Machine-learning estimates, not calculations

## P21/c MoO2(010) on Fm-3m YP(100)
ML-predicted r2SCAN+rVV10 results
work of separation: 1.1 J m⁻²

## rhombohedral HgIn (01$\bar{1}$2)/trigonal GaPO$_{4}$ (10$\bar{1}$0) stack
ML-predicted r2SCAN+rVV10 results
remark: this method failed a lab check: work of separation
work of separation: 0.7 J m⁻²

## P213 PtAl(100) on R-3m Bi2Se3(0001)
ML-predicted r2SCAN+rVV10 results
remark: this method failed a lab check: work of separation
work of separation: 0.8 J m⁻²

## cubic YRh$_{2}$ (100)/cubic RbI (100) stack
ML-predicted r2SCAN+rVV10 results
remark: this method failed a lab check: work of separation
work of separation: 0.8 J m⁻²

## cubic Pt (110)/cubic Co$_{2}$MnGe (100) stack
ML-predicted r2SCAN+rVV10 results
work of separation: 4.9 J m⁻²

## tetragonal Ti$_{5}$Se$_{4}$ (110)/orthorhombic Na$_{2}$PtO$_{2}$ (001) stack
ML-predicted r2SCAN+rVV10 results
remark: this method failed a lab check: work of separation
work of separation: 0.6 J m⁻²

## hexagonal MoTe$_{2}$ (0001)/trigonal Mg$_{3}$Nb$_{6}$O$_{11}$ (10$\bar{1}$0) stack
ML-predicted r2SCAN+rVV10 results
work of separation: 0.6 J m⁻²

## hexagonal AlTi$_{4}$N$_{3}$ (0001)/cubic TbHg (100) stack
ML-predicted r2SCAN+rVV10 results
work of separation: 3.4 J m⁻²

## tetragonal RuO$_{2}$ (110)/SnSe (111) [Cmcm] stack
ML-predicted r2SCAN+rVV10 results
remark: this method failed a lab check: work of separation
work of separation: 1.3 J m⁻²

## Sc (0001) deposited on molybdenum disilicide-type MoSi$_{2}$ (110)
ML-predicted r2SCAN+rVV10 results
remark: this method has passed no lab check, and failed one on pairs that react
work of separation: 3.5 J m⁻²

## cubic Ag (100)/tetragonal CaCrO$_{4}$ (101) stack
ML-predicted r2SCAN+rVV10 results
remark: this method failed a lab check: work of separation
work of separation: 0.6 J m⁻²

## rhombohedral PtTe (0001)/rhombohedral PdCoO$_{2}$ (01$\bar{1}$2) stack
ML-predicted r2SCAN+rVV10 results
work of separation: 0.8 J m⁻²

## cubic ZrN (100)/cubic ScAuSn (100) stack
ML-predicted r2SCAN+rVV10 results
remark: this method failed a lab check: work of separation
work of separation: 1.6 J m⁻²

## cubic CaO (100)/monoclinic BiO$_{2}$ (100) stack
ML-predicted r2SCAN+rVV10 results
work of separation: 0.5 J m⁻²

## cubic Pt (111)/tetragonal CuAu (001) stack
ML-predicted r2SCAN+rVV10 results
work of separation: 4.3 J m⁻²

## Pm-3m AuZn(111) on R-3 CrI3(0001)
ML-predicted r2SCAN+rVV10 results
remark: this method failed a lab check: work of separation
work of separation: 0.5 J m⁻²